Machine-learning estimates, not calculations

According to estimated r2SCAN+rVV10, the P6_3/mmc AuSn(0001)/Cmcm nickel monoboride (110) interface has an ideal work of separation of 2.23 J m⁻².
At the estimated r2SCAN+rVV10 level, the Fm-3m terbium nitride (100)/Fm-3m strontium telluride (100) interface shows an ideal work of separation of 0.54 J m⁻².
According to estimated r2SCAN+rVV10, the Im-3m tantalum(111)/F-43m aluminum arsenide (111)A interface (remark: this method failed a lab check: work of separation) has an ideal work of separation of 3.4 J m⁻².
According to estimated r2SCAN+rVV10, P4/mmm CuAu(110) on I4/mcm BaTe2(112) (remark: this method failed a lab check: work of separation) has an ideal work of separation of 1.16 J m⁻².